Crystal & Method & Remark & Estimated Tauc gap [eV] \\
\hline
non-crystalline Zr-Hf-La-O (cation ratio Zr:Hf:La = 69:18:13) & ML-r2SCAN with HSE06's shift & a learned potential made the glass; this method failed a lab check & 5.18 \\
non-crystalline Bi-Se-As (25 at.% Se and 4 at.% As, balance Bi) & ML-r2SCAN with HSE06's shift & a learned potential made the glass; this method failed a lab check & 0.74 \\
non-crystalline Ge-S-Sb-Si (32 at.% S, 28 at.% Sb and 4 at.% Si, balance Ge) & ML-r2SCAN with HSE06's shift & a learned potential made the glass; this method failed a lab check & 0.48 \\
amorphous Ta65Sc20Ti12La3 oxide & ML-r2SCAN with HSE06's shift & a learned potential made the glass; this method failed a lab check & 4.53 \\
amorphous Cu78Hf22 oxynitride with 11% N & ML-r2SCAN with HSE06's shift & a learned potential made the glass; this method failed a lab check & 3.27 \\
non-crystalline (Si0.73Ti0.27)O2 & ML-r2SCAN with HSE06's shift & a learned potential made the glass; this method failed a lab check & 4.88 \\
non-crystalline S-Te-Sb-Ge (38 at.% Te, 11 at.% Sb and 4 at.% Ge, balance S) & ML-r2SCAN with HSE06's shift & a learned potential made the glass; this method failed a lab check & 0.83 \\
amorphous Ge33W13Se35Lu19 & ML-r2SCAN with HSE06's shift & a learned potential made the glass; this method failed a lab check & 1.60 \\
amorphous Ge55Ga24W21 oxide & ML-r2SCAN with HSE06's shift & a learned potential made the glass; this method failed a lab check & 4.45 \\
amorphous Ge46Sb27Se27 & ML-r2SCAN with HSE06's shift & a learned potential made the glass; this method failed a lab check & 0.35 \\
non-crystalline Hf34.6Al4.3O32.4N28.7 & ML-r2SCAN with HSE06's shift & a learned potential made the glass; this method failed a lab check & 3.34 \\
amorphous Si86Al14 oxynitride with 11% N & ML-r2SCAN with HSE06's shift & a learned potential made the glass; this method failed a lab check & 6.37 \\